Values estimated by a neural network for known or invented materials.

With ML-r2SCAN, we obtain for Sn4MgPt3Ba2 (P-4m2, no. 115) an average interband ε₂ between 800 and 2500 nm of 26.
Calculations on IrPdCaGe2 (I-4m2, no. 119) with ML-r2SCAN yield a predicted Eg (with SOC) of 0.0 eV.
Calculations on a-Te-Ta-La-O (cation ratio Te:Ta:La = 61:24:15) with ML-r2SCAN with HSE06's shift (remark: a learned potential made the glass; this method failed a lab check) yield an index of refraction (n) for 633 nm light of 2.11.
With ML-r2SCAN+rVV10, we obtain for BiBTe3 (Pm) (at 300 K) an anharmonic linewidth/frequency (heat-capacity-weighted, %) of 2.0.
Calculations on Cu3Zr2Hf3 (P6_3/mcm, no. 193) with ML-r2SCAN yield a ħω of the lowest plasmon of 16 eV.
With ML-r2SCAN, we obtain for Sc3Pd4In4 (Immm) a ħω of the lowest plasmon of 12 eV.
Calculations on CuCs4SiN2 (P-6m2, no. 187) with ML-r2SCAN yield a vm of 1.4 km/s.
Calculations on Al8PdHf2 (P4/mmm, no. 123) with ML-r2SCAN yield a C66 of 58 GPa.